Estimates from a network trained on simulations for materials that may not exist (not simulated directly):

the Hf5Si3/c-BN(001) interface was studied in ML-r²SCAN with HSE06 band edges (remark: this method failed a lab check), where its Schottky barrier to the conduction band equals 3.11 eV.
Within ML-r²SCAN with HSE06 band edges, the CuSe2/InGaAs2(110) interface (remark: this method failed a lab check) is found to have a Schottky barrier to the conduction band of 0.03 eV.